# Estimates from a network trained on simulations for possibly hypothetical materials

- CsBaBiCl6 [P-31c]: ML-HSE06 estimated electronic band gap 5.25 eV
- rhombohedral Ga13 Te20 Tl1 [R3]: ML-HSE06 estimated electronic band gap 1.53 eV
- Fe on O-terminated diamond(001): ML-r²SCAN with HSE06 band edges (remark: this method failed a lab check) Ec − EF at the interface 3.27 eV
- (10-12) hexagonal Ga1 Hf1 Pd1 surface [P-6m2]: ML-r²SCAN surface formation energy 1.69 J/m²
- (Ga2O3)0.37(ZrO2)0.63 glass: ML-r²SCAN+rVV10 (remark: a learned potential made the glass) dens. 5.31 g/cm³
- tetragonal Cd1 In2 Na1 Sb1 Te6 [I-4], migration of the cadmium interstitial, ion charge: 2, path: the easiest: ML-HSE06 on a learned potential's paths diffusion barrier 0.49 eV
- tetragonal Rb2HgO2 (001) on a cubic Bi12GeO20 (110) substrate: ML-r²SCAN+rVV10 (remark: this method failed a lab check) work of separation (WoS) 0.49 J/m²
- ZnO (000-1)–CrB interface: ML-r²SCAN with HSE06 band edges (remark: this method failed a lab check) Ec − EF at the interface -0.30 eV